The (110) surface of LaPt2In2 (space group P21/c) was studied in ML-r2SCAN, where its adsorption energy of H by r2SCAN equals -0.42 eV.
rhombohedral Ge31 Ni1 O48 (space group R3, rhombohedral) was studied in ML-r2SCAN+U, where its estimated band gap equals 2.24 eV.
amorphous Nb63Co37 oxide was studied in ML-r2SCAN+rVV10 (remark: a learned potential made the glass), where its formation energy equals -2.58 eV/atom.
ScAl₃(100) (Pm3̄m) on a Mo₃Ga(110) (Pm3̄n) substrate was studied in ML-r2SCAN+rVV10 (remark: this method failed a lab check), where its work of separation equals 4.37 J/m².